Surrogate-model predictions

formula	symmetry	system	method	migration barrier [eV]
Ge	Fd-3m	Ag migration by the vacancy mechanism, diamond-cubic, on Ge's site, paired with a vacancy of Ge, charge 0	ML-estimated r²SCAN	0.92
LiTaO3	R3c	Ar migration by the interstitial mechanism, rhombohedral, charge 0	ML-predicted r²SCAN	0.95
wurtzite ZnO	-	interstitial In diffusion, charge state +1	ML-estimated r²SCAN	0.83
zinc-blende ZnTe	-	interstitial Al diffusion, charge state +1	estimated r²SCAN	1.03
4H-SiC	-	interstitial Hf diffusion, charge state +2	ML-predicted r²SCAN	2.42
zinc-blende GaAs	-	interstitial Ni diffusion, charge state +2	ML-predicted HSE06	0.75
zinc-blende ZnS	-	interstitial Ti diffusion, charge state +3	estimated r²SCAN	1.5
monoclinic ZrO2	-	interstitial I diffusion, charge state -1	ML-predicted r²SCAN	1.78
orthorhombic YF3	-	interstitial Fe diffusion, charge state +2	ML-HSE06	1.53
zircon-type ZrSiO4	-	interstitial Ta diffusion, charge state +3	surrogate HSE06	0.63
zinc-blende GaP	-	interstitial As diffusion, charge state +1	surrogate r²SCAN	0.61
Al2O3	C2/m	Se migration by the vacancy mechanism, θ-phase, on O's site, paired with a vacancy of O, charge +2	ML-r²SCAN	2.67